Estimates, from a fitted model

# ML-estimated band gap [eV]; ML-estimated compression modulus [GPa]; ML-estimated highest phonon frequency [wavenumbers]
Bi₀.₉As₀.₁MnO₃ is 1.23 100 650
Bi9 Cs4 Cu3 Ge17 is 0.40 35 250
O7 Os2 Zn2 is 0.17 190 720
Br1 C1 N1 Pb1 S1 is 3.16 26 1700
NbBr₄.₉₄I₀.₀₆ is 1.92 11 300
Dy₄TiSe₃.₉₂S₀.₀₈O₄ is 0.28 80 570
Bi1 Br9 Cs3 Sb1 is 2.39 14 210
Cu2 O2 Sr2 Te2 Zn1 is 1.98 62 450
Cr₀.₀₈Mg₀.₉₂CO₃ is 4.32 110 1500
Bi1 O8 Sc1 V2 is 2.50 110 910
ReC2N3 is 2.69 70 2000
Ce₀.₄Tb₀.₆OSbSe₂ [P4/nmm, tetragonal] is 0.64 63 410
Co3 Cr2 Se6 [Pnnm, orthorhombic] is 0.56 77 290
Br3 H9 N3 P1 is 4.53 12 2800
In4 Mg1 P4 S1 is 1.67 64 380
Ce2 N1 O7 P1 Sr3 is 2.70 100 1000